Formula, Theory, Remark, Result
"junction between AlSb and In0.8125Ga0.1875As0.625Sb0.375, (001) orientation, at the in-plane lattice constant of GaSb", ML-HSE06 + spin-orbit coupling, this method failed a lab check, valence band discontinuity ΔE_v (positive if higher in AlSb) -0.16 eV
"junction between Cd0.5Hg0.5Te and MgTe0.875Se0.125, (001) orientation, at the in-plane lattice constant of MgTe", ML-HSE06 + spin-orbit coupling, this method failed a lab check, valence band discontinuity ΔE_v (positive if higher in Hg0.5Cd0.5Te) 0.97 eV